Properties predicted by machine learning for possibly hypothetical materials (not first-principles results).

With ML-r2SCAN+rVV10, we obtain for Fm-3m TiN(100) on P63/mmc Ru(0001) a work function difference (TiN minus Ru) of -2.36 eV.